Surrogate-model predictions

polar orthorhombic HfO2, one H atom in an interstitial position and Sn occupying one Hf site side by side by ML-estimated HSE06 => charge-conserving binding energy for Sn_Hf(0) + H_i(-1) → Sn_Hf–H_i(-1) 0.43 eV
θ-Al2O3 [C2/m], first-neighbour pair formed by one Be atom in an interstitial position and Ni at an interstitial site by ML-HSE06 (remark: shallow levels aren't counted) => +4/+3 level below the conduction band minimum 5.01 eV
zinc-blende CdTe, B on Cd's site next to interstitial Ni by ML-HSE06 (remark: shallow levels aren't counted) => E_C − ε(+2/+1) 1.3 eV
4H-SiC, Ga on the Si site paired with Zn in place of one C atom by surrogate HSE06 (remark: shallow levels aren't counted) => thermodynamic +1/0 level above the valence band 0.71 eV
rutile SnO2, Te_O substitution next to a H_i interstitial by ML-estimated HSE06 => complex binding energy, Te_O(0) + H_i(+1) → Te_O–H_i(+1) 0.27 eV
wurtzite ZnO [P63mc], one Ni atom in place of a host Zn atom and the Li interstitial side by side by ML-predicted HSE06 => neutral binding energy 0.04 eV
InGaZnO4 [P2/m], Li on Zn's site next to Mg on In's site, an ordered alloy by ML-estimated HSE06 (remark: shallow levels aren't counted) => ε(0/-1) measured down from the conduction band edge 2.37 eV
In0.5Ga0.5As, with In and Ga in alternate (001) planes (the real alloy is mostly random), Mo on interstitial sites, q = +3 by ML-estimated r2SCAN => activation energy for migration 1.27 eV
monoclinic ZrO2, B_Zr substitution next to Be at a Zr site by ML-predicted HSE06 => fixed-charge binding energy for B_Zr(+1) + Be_Zr(+1) → B_Zr–Be_Zr(+2) 1.34 eV
zinc-blende GaSb, single Mo atom replacing Ga and Te occupying one Sb site on neighbouring sites by ML-estimated HSE06 => pair binding energy (Mo_Ga(-1) + Te_Sb(+1) → Mo_Ga–Te_Sb(0)) 0.58 eV
β-Ga2O3, He on interstitial sites, q = +2 by ML-predicted r2SCAN => migration enthalpy 0.76 eV
AlN [P63mc], Br migration by the vacancy mechanism, wurtzite, on N's site, paired with a vacancy of N, charge +3 by ML-HSE06 => migration energy 4.68 eV
bixbyite Sc2O3, nearest-neighbor pair of Zr in place of one Sc atom and a Mn_Sc substitution by ML-predicted HSE06 => charge-conserving binding energy for Mn_Sc(-1) + Zr_Sc(+1) → Mn_Sc–Zr_Sc(0) 0.42 eV
orthorhombic Si2N2O, I on N's site next to Lu on Si's site by surrogate HSE06 (remark: shallow levels aren't counted) => transition level for +1/-1 relative to the VBM 4.33 eV
α-quartz SiO2, Be on Si's site next to Ga on Si's site by surrogate HSE06 => binding energy with pair and constituents neutral 1.52 eV
quartz-type GeO2, nearest-neighbor pair of zirconium replacing a germanium atom and substitutional nitrogen on the oxygen sublattice by ML-HSE06 => binding energy (positive if they attract) (between neutral defects) -0.33 eV
zinc-blende GaP, nearest-neighbour pair of one C atom in an interstitial position and the Be interstitial by ML-predicted HSE06 => binding energy (Fermi level at the valence band's top) 0.44 eV
SiGe, ordered as zinc blende (the real alloy is random), germanium vacancy next to interstitial nickel by ML-HSE06 => binding energy of the pair in charge state 0 1.54 eV
zinc-blende InP, first-neighbour pair formed by one Ni atom in an interstitial position and interstitial Li by surrogate HSE06 => binding energy (Fermi level at the conduction band's bottom) 0.14 eV
fluorite CaF2, C in place of one F atom paired with interstitial F by ML-HSE06 (remark: shallow levels aren't counted) => thermodynamic +1/0 level above the valence band 4.87 eV
wurtzite GaN, Be_Ga-Re_Ga complex by ML-predicted HSE06 => binding energy with pair and constituents neutral 2.75 eV
BAs [F-43m], vacancy-mediated Ni_B (V_B partner) with charge +2, zinc-blende by ML-predicted HSE06 => migration barrier 3.96 eV
zinc-blende ZnS, single F interstitial with the S monovacancy as its nearest neighbour by ML-estimated HSE06 => binding energy in the neutral charge state 2.23 eV
BN [F-43m], vacancy left by a missing B atom next to the Mn_i defect by ML-estimated HSE06 => E_B (neutral) 8.17 eV
diamond-cubic Ge [Fd-3m], Al_Ge-Be_Ge pair by ML-estimated HSE06 (remark: shallow levels aren't counted) => transition level above valence band (-1/-2) 0.23 eV
diamond cubic Si [Fd-3m], Fe atom at an interstitial site next to a N_i interstitial by surrogate HSE06 => binding energy evaluated at the conduction band's bottom 1.17 eV
hexagonal La2O3, extra K atom between lattice sites and the N interstitial side by side by ML-HSE06 (remark: shallow levels aren't counted) => transition level above valence band (0/-2) 5.19 eV
periclase (MgO), calcium at a magnesium site paired with a Cl_O substitution by estimated HSE06 => binding energy for all-neutral constituents 0.02 eV
diamond, sulfur substituting for carbon next to substitutional tellurium on the carbon sublattice by ML-predicted HSE06 (remark: shallow levels aren't counted) => +2/+1 level, VBM-referenced 2.08 eV
wurtzite BeO, nitrogen atom occupying an oxygen site paired with antimony in place of one beryllium atom by ML-estimated HSE06 => binding energy (positive if they attract) (between neutral defects) 5.89 eV
α-SnO, Mo occupying one Sn site with S at a site normally held by O as its nearest neighbour by estimated HSE06 => binding energy (positive if they attract) (Fermi level at the conduction band's bottom) 0.07 eV
cubic Y2O3, nearest-neighbor pair of substitutional S on the O sublattice and a P_O substitution by surrogate HSE06 (remark: shallow levels aren't counted) => transition level above valence band (+1/-1) 3.1 eV